# ML estimates for materials that may not exist

compound, method, remark, formation energy [eV atom⁻¹]
non-crystalline Si0.7B0.24Zr0.06O0.5N0.92, ML-r2SCAN+rVV10, a learned potential made the glass, -1.62
"non-crystalline SiO2–Al2O3–ZrO2 (76.9 mol% SiO2, 9.9 mol% Al2O3, 13.2 mol% ZrO2)", ML-r2SCAN+rVV10, a learned potential made the glass, -3.06